| formula | symmetry | method | modulus of rigidity [GPa] |
|---|---|---|---|
| Cu<sub>3</sub>Rh<sub>2</sub>La<sub>2</sub> | C2/m | ML-r2SCAN | 26.7 |
| Ge<sub>18</sub>Si<sub>5</sub> | I-43m | ML-r2SCAN | 55 |
| BeCs<sub>4</sub>Te<sub>5</sub> | C2/c | ML-r²SCAN+rVV10 | 6.4 |
| Cs2AgAs | Cmcm | ML-r2SCAN | 7.4 |